A machine-learned model estimated all of the following values to approximate the stated functional; they are not calculations or measurements. Some random noise has been added.

The predicted relaxed work of separation for Ag(001) deposited over B at a coverage of 0.58 ML on MgF2(110) (rutile structure) (remark: not checked against measurements), using ML-predicted r2SCAN, is about 0.0 J/m².
What does ML-predicted r2SCAN give for the impurity-modified work of separation of rock salt-type CaO(110) coated with Cd(0001), with S at 0.40 monolayer coverage at the boundary (remark: not checked against measurements)? about 1.20 J/m².
For the Zn(0001)-on-Ta2C(01-12) (anti-CdI2 structure) interface carrying 8.8 atoms of O per square nanometre (remark: this method has passed no lab check, and failed one on pairs that react), the interfacial work of separation at the ML-predicted r2SCAN+rVV10 level of theory is about 0.71 J/m2.
Evaluating the work of separation (relaxed separated slabs minus the joined interface, per unit area, with the impurity on its preferred side) for the Sn(100)/OsB2(210) (ruthenium diboride structure) stack with S at a coverage of 1.17 ML between the layers (remark: not checked against measurements) with ML-predicted r2SCAN gives 0.1 J/m2.
The ML-predicted r2SCAN result for the film-substrate work of separation (including relaxation, with the impurity remaining on the surface where it is more stable) of Co(0001) bonded to Ti-ended PbTiO3(100) (tetragonal perovskite structure) with an amount of N equivalent to 0.67 ML in between (remark: not checked against measurements) is 0.6 J/m2.
[ML-predicted r2SCAN+rVV10] The relaxed work of separation (impurity left on the energetically preferred surface) for Sn(100) on HfN(001) (rock salt structure) with F at a coverage of 1/4 ML where the two meet (remark: this method has passed no lab check, and failed one on pairs that react) is 1.09 J/m2.
ML-predicted r2SCAN+rVV10 predicts the relaxed interfacial work of separation for Au(001) on β-gallia-type Ga2O3(010) with 0.88 ML of Mn between them (remark: this method failed a lab check: a work of adhesion's change between two substrates) to be 2.6 J/m2.
